{"compound": "Ge–Sb–Te–Se glass (9 at.% Ge, 11 at.% Sb, 23 at.% Te and 57 at.% Se)", "method": "ML-r2SCAN+rVV10", "remark": "a learned potential made the glass", "Young's modulus of elasticity [GPa]": 16.8}
{"compound": "amorphous Co58Mg19Si14Ca9 oxide", "method": "ML-r2SCAN+rVV10", "remark": "a learned potential made the glass", "Young's modulus of elasticity [GPa]": 94}
{"compound": "Ge–Te–Se glass (55 at.% Ge, 13 at.% Te and 32 at.% Se)", "method": "ML-r2SCAN+rVV10", "remark": "a learned potential made the glass", "Young's modulus of elasticity [GPa]": 34.6}
{"compound": "InSnZrOx glass (In:Sn:Zr = 64:21:15)", "method": "ML-r2SCAN+rVV10", "remark": "a learned potential made the glass", "Young's modulus of elasticity [GPa]": 115}
{"compound": "non-crystalline Fe–Co–B (48 at.% Fe, 40 at.% Co and 12 at.% B)", "method": "ML-r2SCAN", "remark": "a learned potential made the glass; the modulus is about 15% above a fully relaxed glass's", "Young's modulus of elasticity [GPa]": 164}
{"compound": "non-crystalline Cu–Au–As (81 at.% Cu, 17 at.% Au and 2 at.% As)", "method": "ML-r2SCAN", "remark": "a learned potential made the glass; the modulus is about 15% above a fully relaxed glass's", "Young's modulus of elasticity [GPa]": 77}
{"compound": "non-crystalline Cu–Pt (53 at.% Cu and 47 at.% Pt)", "method": "ML-r2SCAN", "remark": "a learned potential made the glass; the modulus is about 15% above a fully relaxed glass's", "Young's modulus of elasticity [GPa]": 104}
{"compound": "HfZrAlOx glass (Hf:Zr:Al = 58:23:19)", "method": "ML-r2SCAN+rVV10", "remark": "a learned potential made the glass", "Young's modulus of elasticity [GPa]": 149}
{"compound": "amorphous Ta59Sr41 oxide", "method": "ML-r2SCAN+rVV10", "remark": "a learned potential made the glass", "Young's modulus of elasticity [GPa]": 69}
{"compound": "Al–Te glass (21 at.% Al and 79 at.% Te)", "method": "ML-r2SCAN+rVV10", "remark": "a learned potential made the glass", "Young's modulus of elasticity [GPa]": 21.4}
{"compound": "non-crystalline Ti–Ta–Cu (80 at.% Ti, 11 at.% Ta and 9 at.% Cu)", "method": "ML-r2SCAN", "remark": "a learned potential made the glass; the modulus is about 15% above a fully relaxed glass's", "Young's modulus of elasticity [GPa]": 90}
{"compound": "SnAlGeOx glass (Sn:Al:Ge = 77:13:10)", "method": "ML-r2SCAN+rVV10", "remark": "a learned potential made the glass", "Young's modulus of elasticity [GPa]": 128}
{"compound": "amorphous Hf61La39 oxynitride with 45% N", "method": "ML-r2SCAN+rVV10", "remark": "a learned potential made the glass", "Young's modulus of elasticity [GPa]": 112}
{"compound": "amorphous Co51Al49 oxide", "method": "ML-r2SCAN+rVV10", "remark": "a learned potential made the glass", "Young's modulus of elasticity [GPa]": 136}
{"compound": "ZnGeSnOx glass (Zn:Ge:Sn = 48:39:13)", "method": "ML-r2SCAN+rVV10", "remark": "a learned potential made the glass", "Young's modulus of elasticity [GPa]": 87}
{"compound": "amorphous Ti67Si20Sr13 oxide", "method": "ML-r2SCAN+rVV10", "remark": "a learned potential made the glass", "Young's modulus of elasticity [GPa]": 94}